# Machine-learning estimates for materials that may not exist (not calculations)

Calculations on AcCuIO6 (F-43m) (at 300 K) with ML-DFT (r2SCAN) yield a lattice thermal conductivity without isotope scattering of 3.9 W/m·K.

Calculations on cesium trivanadate (CsV₃O₈) (P2₁/m) with ML-r2SCAN+rVV10 yield an isotopically pure average lattice thermal conductivity at room temperature (r2SCAN, BTE) of 1.77 W/m·K.